Machine-learning estimates, not calculations

Q: What does surrogate r2SCAN give for vacancy-mediated S diffusion in SiC (P63mc) (4H, on Si's site, paired with a vacancy of Si, charge +2)?
A: The migration barrier is 5.96 eV.